Machine-learning estimates, not calculations

- 4H-silicon carbide (No. 186), Ca atom occupying a Si lattice site paired with a Be atom occupying a Si lattice site: estimated HSE binding energy (positive if they attract) (Fermi level at the valence band's top) 1.41 eV
- ferroelectric orthorhombic hafnium oxide, Mn interstitial paired with a Mn atom occupying a Hf lattice site: ML-predicted HSE (remark: shallow levels aren't counted) transition level below conduction band (+3/+2) 4.44 eV